Machine-learning estimates, not calculations

| compound | method | remark | result |
|---|---|---|---|
| Pnma HfSi(210)/R3̄c NdAlO₃(011̄2) stack | ML-r²SCAN+rVV10 | this method failed a lab check: work of separation | work of separation (WoS) 1.65 J/m^2 |
| R3̄m TlErS₂(0001)/P6₃/mmc GaS(0001) stack | ML-r²SCAN+rVV10 | - | work of separation (WoS) 0.16 J/m^2 |
| R3̄m Bi(0001)/P3̄m1 AgScSe₂(101̄2) stack | ML-r²SCAN+rVV10 | this method failed a lab check: work of separation | work of separation (WoS) 0.44 J/m^2 |
| Fd-3m LiZn(111) on Fm-3m Al(110) | ML-r²SCAN+rVV10 | - | work of separation (WoS) 1.51 J/m^2 |
| R3̄c Ni₃C(011̄2)/Pnma SnSe(100) stack | ML-r²SCAN+rVV10 | this method failed a lab check: work of separation | work of separation (WoS) 2.26 J/m^2 |
| P4/mmm TiAl(001)/R3̄m Sb(0001) stack | ML-r²SCAN+rVV10 | - | work of separation (WoS) 2.27 J/m^2 |
| I4/mmm TiGa₃(101)/P2₁/m PbTi₃O₇(001) stack | ML-r²SCAN+rVV10 | this method failed a lab check: work of separation | work of separation (WoS) 1.27 J/m^2 |
| P3̄m1 ZrTe₂(0001)/I4̄2d CuInSe₂(110) stack | ML-r²SCAN+rVV10 | this method failed a lab check: work of separation | work of separation (WoS) 0.22 J/m^2 |
| I4/mmm Pr₂O₂Te(101)/P6₃mc PbI₂(0001) [4H polytype] stack | ML-r²SCAN+rVV10 | - | work of separation (WoS) 0.24 J/m^2 |
| P6/mmm LaGa₂(101̄1)/Pmmn Ag₃Sn(100) stack | ML-r²SCAN+rVV10 | - | work of separation (WoS) 1.65 J/m^2 |
| Bi(0001) on a W5Si3-type W₅Si₃(101) substrate | ML-r²SCAN+rVV10 | this method has passed no lab check, and failed one on pairs that react | interfacial cleavage energy 1.47 J/m^2 |
| Im-3m Cr(100) on Cmce P(010) | ML-r²SCAN+rVV10 | this method failed a lab check: work of separation | work of separation (WoS) 3.02 J/m^2 |
| Pm3̄m Pd₃Sn(111)/R3̄ CaPdF₆(112̄0) stack | ML-r²SCAN+rVV10 | this method failed a lab check: work of separation | work of separation (WoS) 1.08 J/m^2 |
| Immm V3B4(001) on R-3m Ti5Al2C3(0001) | ML-r²SCAN+rVV10 | - | work of separation (WoS) 4.31 J/m^2 |
| Cmcm YGe(001)/Pm3̄m SmRh(110) stack | ML-r²SCAN+rVV10 | - | work of separation (WoS) 2.15 J/m^2 |
| Im3̄m Li(110)/P6₃/mmc Os(0001) stack | ML-r²SCAN+rVV10 | - | work of separation (WoS) 2.87 J/m^2 |